Task: estimate the ML-r2SCAN shifted to the HSE06 gap result for monoclinic Li3RbSeS (C2/m, #12).
Answer: energy at which direct absorption first reaches 1 per micrometre 4.06 eV

Task: estimate the ML-r2SCAN+U shifted to the HSE06 gap result for triclinic LiMnAsO5H (P-1, #2).
Answer: energy at which direct absorption first reaches 1 per micrometre 3.64 eV